Estimates, from a fitted model

Columns: ML-estimated fundamental gap [eV]; ML-estimated Debye temperature θ_D [kelvins]
Cu0.5Si0.7Ge0.3Pb1.75S4 is 1.7 208
Sc6AgH3Ir2O15 is 1.6 420
V2Te6Pb4O21 is 3.0 248
Si0.8C1.2ON2 is 6.2 363
Cu5S2I6 is 1.7 158
K1.99Na0.01Dy2Ti3O10 is 3.4 505
CdTe0.96Se0.04 is 1.5 160
CrAgTe2 is 0.04 143